Machine-learning estimates for possibly hypothetical materials:

| Compound | Space group | System | Method | Remark | Result |
|---|---|---|---|---|---|
| Sr2P2Se6 | #148 | for T = 300 K | ML-r2SCAN+rVV10 | - | isotopically pure lattice thermal conductivity 1.14 W/(m K) |
| RhPd2BiGa6Sr | #12 | - | ML-r2SCAN+rVV10 | - | plasma frequency 4.20 eV |
| Lu5Zn3Ga2B12C8 | Pbam | - | ML-DFT (r2SCAN) | - | bulk modulus 172 GPa |
| C49-TiSi2 on InAs(110) | - | - | ML-DFT (r2SCAN) | - | interface energy 0.92 J/m² |
| NiPtF6 | Fm-3m | - | ML-hybrid DFT (HSE06) | - | predicted band gap 3.94 eV |
| CuNiAs | #65 | - | ML-DFT (r2SCAN) | - | bulk modulus 138 GPa |
| lead(111)–1L arsenene interface | - | - | ML-r2SCAN+rVV10 | - | unrelaxed work of separation 0.41 J/m² |
| InMg2AgTe4 | #121 | In-site Zn | ML-r2SCAN+rVV10 with HSE06 band edges | further charges may be stable | transition level above valence band (0/-1) 0.21 eV |
| B2SeS2 (100) | #15 | from the bulk band edges | ML-hybrid DFT (HSE06) | - | ionization potential 6.13 eV |
| Y2BaSi2O7F2 | #2 | Y-site Zr | ML-r2SCAN with HSE06 band edges | further charges may be stable | transition level above valence band (0/-1) 6.28 eV |
| indium monoselenide (0001) [P63/mmc]/silver thiophosphate (010) [Pmn21] | - | - | ML-r2SCAN+rVV10 | this method failed a lab check | work of separation 0.27 J/m² |
| P63/mmc Ru(10-10) on Fm-3m Rb2S(111), fit 2 | - | - | ML-r2SCAN+rVV10 with HSE06 band edges | this method failed a lab check | electron barrier 0.15 eV |
| crystalline MoNbC2 deposited on silica | - | - | ML-DFT (r2SCAN) | a learned potential made the glass; this method failed a lab check | effective work function 4.16 eV |
| ZrNi2Si2 deposited on silicon(111) | - | - | ML-DFT (r2SCAN) | - | interface energy 1.04 J/m² |
| SbTeCl (110) | #216 | from the bulk band edges | ML-hybrid DFT (HSE06) | - | ionization potential 5.57 eV |
| caesium hydrogen selenate (CsHSeO4) | #1 | - | ML-DFT (r2SCAN) | - | electronic permittivity 2.39 |
| Ga2Au6Cu (130) | #83 | - | ML-DFT (r2SCAN) | - | work function 4.86 eV |
| Rh3Mg2La2 | #199 | - | ML-DFT (r2SCAN) | - | bulk modulus 77 GPa |
| Sn2YbBa (010) | #63 | - | ML-DFT (r2SCAN) | - | work function 1.94 eV |
| BiBa2NaSe | #194 | - | ML-DFT (r2SCAN) | - | static permittivity 17.1 |
| MoSc2O5 | #9 | - | ML-r2SCAN+U | - | energy of formation -3.17 eV per atom |
| TiN0.36O1.45 deposited on 1L molybdenum ditelluride | - | - | ML-r2SCAN with hybrid band edges | a learned potential made the glass; this method failed a lab check | electron barrier -0.15 eV |
| CoSi21Ni16 | #29 | - | ML-DFT (r2SCAN) | without LO-TO splitting | top optical phonon 450 cm⁻¹ |
| Cu6Co4Am5O15 | #65 | - | ML-hybrid DFT (HSE06) | - | predicted band gap 0.00 eV |
| CdNaBr3 | #63 | - | ML-DFT (r2SCAN) | - | mean lattice thermal conductivity with one isotope of each element at 300 K by the Boltzmann equation in r2SCAN 0.74 W/(m K) |
| NiNb2P6O21 | #14 | - | ML-r2SCAN+U | - | mean electron mass 6.9 electron masses |
| magnesium dichloride (MgCl2) | #136 | vacancy-mediated Mg self-diffusion, ion charge: 2, path: the easiest | ML-r2SCAN on a learned potential's paths | - | migration barrier 0.80 eV |
| Ag3In5Zn9S20 | #15 | vacancy on the Ag sublattice, at the defect's most favorable μ limit | ML-r2SCAN with HSE06 band edges | further charges may be stable | formation energy with Fermi level in mid gap 0.62 eV |
| In0.25Ga0.75As0.6875Sb0.3125/aluminum arsenide interface, (001) orientation, at the in-plane lattice constant of GaAs | - | - | ML-HSE06 with spin–orbit coupling | this method failed a lab check | hole barrier from the first layer into the second 1.17 eV |
| SnZrY2O7 | #121 | temperature: 300 | ML-DFT (r2SCAN) | - | mean lattice thermal conductivity with one isotope of each element at 300 K by the Boltzmann equation in r2SCAN 1.67 W/(m K) |
| scandium trialuminide (111) coating on Zr-terminated 211 MAX-structured zirconium tin carbide (0001) | - | - | ML-r2SCAN+rVV10 | this method failed a lab check | work of separation 3.35 J/m² |
| monolayer GeS on Sb(01-12) | - | - | ML-r2SCAN+rVV10 with HSE06 band edges | this method failed a lab check | electron barrier 1.14 eV |